Surrogate-model predictions for known or invented materials.

Hg3O4N2 in P3m1, #156 by ML-GW (G0W0 from r2SCAN) -> predicted band-gap energy 2.88 eV
SnRbS4 in P21/c, #14 by an ML model of an optimally tuned hybrid with spin-orbit coupling -> predicted band-gap energy 3.14 eV
GaInAg2S4 in I-42m, #121 by ML-DFT-HSE06 -> predicted band-gap energy 1.55 eV
HfAs2O6F2 in P-3m1, #164 by ML-DFT-HSE06 -> predicted band-gap energy 5.83 eV
Zr3OsO8 in Pmmm, #47 by ML-DFT-HSE06 -> predicted band-gap energy 1.78 eV
EuIn4P5 in Cmc21 by ML-DFT-HSE06 -> predicted band-gap energy 0.45 eV
ScRhZnAl in F-43m by ML-DFT-HSE06 -> predicted band-gap energy 0.00 eV
BaNa6La2Pd3O13 in C2/c by ML-DFT-HSE06 -> predicted band-gap energy 2.95 eV